At the ML-r2SCAN+rVV10 with HSE06 band edges level, Ba2ZrO4(001) with a VNi3(001) overlayer (remark: this method failed a lab check) shows a Schottky barrier Φ_n of 0.38 eV.
According to ML-r2SCAN+rVV10 with HSE06 band edges, SrCO3(100) with a BiTi8O7(010) overlayer (remark: this method failed a lab check) has a Schottky barrier Φ_n of 1.70 eV.
At the ML-r2SCAN+rVV10 with HSE06 band edges level, P63/mmc Ti(0001) on Pnma Sr2Si(001) (remark: this method failed a lab check) shows a Schottky barrier Φ_n of 0.26 eV.
According to ML-r2SCAN+rVV10 with HSE06 band edges, NaCl(100) with a TaC(100) overlayer (remark: this method failed a lab check) has a Schottky barrier Φ_n of 2.07 eV.